Machine-learning estimates for real and hypothetical materials.

Within ML-r2SCAN, Mn4Zn7Re5SnPt3 (P4/mmm) is found to have a shear modulus of 69 GPa.
Within ML-r2SCAN, Ni₃Co₃B₂ (P2₁) is found to have a shear modulus of 92 GPa.